A fitted model's guesses for materials that may not exist (not calculations):

Sr4As2O(001)/Cu2ZnSnS4(100) interface, fit 2 by ML-r2SCAN+rVV10 (remark: this method failed a lab check) -> work of separation 1.00 J/m²
Pbam Ca2SnO4(101) on R-3m Sb2Te3(0001) by ML-r2SCAN+rVV10 (remark: this method failed a lab check) -> work of separation 0.37 J/m²
Cmce P(010) on P63/mmc PdTe(10-10) by ML-r2SCAN+rVV10 (remark: this method failed a lab check) -> work of separation 0.37 J/m²
P63/mmc Nd(0001) on R-3c AlF3(0001) by ML-r2SCAN+rVV10 (remark: this method failed a lab check) -> work of separation 1.64 J/m²
Ta(100)/PbBr2(100) interface by ML-r2SCAN+rVV10 (remark: this method failed a lab check) -> work of separation 1.52 J/m²
TaB(010)/CaPtO3(010) interface by ML-r2SCAN+rVV10 (remark: this method failed a lab check) -> work of separation 6.15 J/m²
MnPt(001)/perovskite CaSnO3(010) interface by ML-r2SCAN+rVV10 (remark: this method failed a lab check) -> work of separation 2.63 J/m²
Au(100)/GeSb2Te4(0001) interface by ML-r2SCAN+rVV10 (remark: this method failed a lab check) -> work of separation 0.93 J/m²
ZnTe(110)/Ru(10-10) interface, fit 2 by ML-r2SCAN+rVV10 (remark: this method failed a lab check) -> work of separation 2.27 J/m²
Ba3MgNb2O9(01-11)/MgO(100) interface, fit 2 by ML-r2SCAN+rVV10 (remark: this method failed a lab check) -> work of separation 1.72 J/m²
SnS2(0001)/CrSi2(10-10) interface, fit 2 by ML-r2SCAN+rVV10 (remark: this method failed a lab check) -> work of separation 1.87 J/m²
trigonal SiO2(10-11)/TiSi2(010) (Fddd) interface by ML-r2SCAN+rVV10 (remark: this method failed a lab check) -> work of separation 2.24 J/m²
SrAu2O4(110)/Si(110) interface by ML-r2SCAN+rVV10 (remark: this method failed a lab check) -> work of separation 4.09 J/m²
Fm-3m Co(100) on Fm-3m RbH(110), fit 2 by ML-r2SCAN+rVV10 (remark: this method failed a lab check) -> work of separation 1.07 J/m²
Pnma Ni2Si(001) on Ima2 Ca2Al2O5(010) by ML-r2SCAN+rVV10 (remark: this method failed a lab check) -> work of separation 1.73 J/m²
LaRh2(110)/NbO2(101) interface by ML-r2SCAN+rVV10 (remark: this method failed a lab check) -> work of separation 2.45 J/m²
P42/nmc ZrO2(001) on Pnma LaGaO3(110) by ML-r2SCAN+rVV10 (remark: this method failed a lab check) -> work of separation 1.82 J/m²
R-3m Ge4As2Te7(0001) on R-3m RbTmO2(0001) by ML-r2SCAN+rVV10 (remark: this method failed a lab check) -> work of separation 0.34 J/m²
ZnSe(110)/CaF2(111) interface by ML-r2SCAN+rVV10 (remark: this method failed a lab check) -> work of separation 0.42 J/m²
Y2BiO2(103)/WB2(10-12) interface by ML-r2SCAN+rVV10 (remark: this method failed a lab check) -> work of separation 1.87 J/m²
Pm-3m FeNi3(110) on Pm-3m FeRh(100) by ML-r2SCAN+rVV10 (remark: this method failed a lab check) -> work of separation 4.83 J/m²
LiGa(110)/Os(0001) interface by ML-r2SCAN+rVV10 (remark: this method failed a lab check) -> work of separation 3.44 J/m²
ScS(100)/Cu3PSe4(010) interface by ML-r2SCAN+rVV10 (remark: this method failed a lab check) -> work of separation 1.06 J/m²
CrCl3(0001)/rhombohedral MoS2(0001) interface by ML-r2SCAN+rVV10 (remark: this method failed a lab check) -> work of separation 0.26 J/m²